# Approximate values from a learned model for known or invented materials (not simulated directly)

crystal  symmetry  theory  remark  estimated band gap Eg [eV]
C₉H₁₁Cl₃N₂O₅  P1̄  ML-evGW0  -  6.0
CuSbSe2  P3m1  ML-HSE06 hybrid DFT  -  1.0
PdC10N2H10Cl2  C2  ML-HSE06 hybrid DFT  -  3.5
Li5InSe3  Cmcm  ML-HSE06 hybrid DFT  -  1.4
ScAuCaTe₃  P2₁/m  ML-HSE06 hybrid DFT  -  0.5
Sr2GaN  C2/m  ML-HSE06 hybrid DFT  -  0.0
Sc₃Th₅  Cmmm  ML-HSE06 hybrid DFT  -  0.0
MgY₂Se₃  I4/mmm  ML-HSE06 hybrid DFT  -  0.0
K₄LaCsI₈  I4̄  ML-DD-RSH-CAM with spin-orbit coupling  -  5.6
Mn₂TiAsN  I4̄2m  ML-HSE06 hybrid DFT  -  0.0
Np3Pa3Sb2N8  I-42m  ML-HSE06 hybrid DFT  -  0.3
Ti₂ZnSc₂O₈  Cc  ML-HSE06 hybrid DFT  -  4.6
Cu₃Mg₂O₅  Immm  ML-HSE06 hybrid DFT  -  2.8
Al₂NbSr₂Se₂S  P321  ML-G0W0 with spin-orbit coupling  -  0.6
GdCN₂F  Cmcm  ML-HSE06 hybrid DFT  -  4.1
DyGdLi₃Na₃Sb₄O₁₂  P2  ML-HSE06 hybrid DFT  4f levels left out  3.1
In3LaOs2Si2O12  P21  ML-HSE06 hybrid DFT  -  1.7
AlInCu₂S₄  I4̄  ML-HSE06+D3  -  2.2
GaLiSi₂SeS  Pc  ML-DD-r2SCANH with spin-orbit coupling  -  1.9
NpTm₆O₁₂  R3̄  ML-HSE06 hybrid DFT  4f levels left out  3.8
N₁₅H₂₀O₄Cr  P1̄  ML-HSE06 hybrid DFT  -  4.2
C₂H₂SrO₄  P4₃2₁2  ML-HSE06 hybrid DFT  -  6.7
CrAu14Sn  Amm2  ML-HSE06 hybrid DFT  -  0.0
LiCu₂TeS₂  Cmc2₁  ML-HSE06 hybrid DFT  -  0.0
MgZr(CO3)2  R-3  ML-HSE06 hybrid DFT  -  5.1
Rb2CaBi2S2O11  P1  ML-HSE06 hybrid DFT  -  4.7
Li3AlF6  R-3  an ML model of an optimally tuned hybrid  -  11.3
BaYMgNbO6  P1  ML-HSE06 hybrid DFT  -  5.1
orthorhombic TiGd₂O₅  -  ML-HSE06 hybrid DFT  -  5.2
BaCs₃H₅  Immm  ML-G0W0 with spin-orbit coupling  -  4.1
CuGd₂SO₇  Pm  ML-G0W0 with spin-orbit coupling  -  3.7
ordered Rb₀.₈K₀.₂Br  Immm  ML-HSE06 hybrid DFT  -  5.5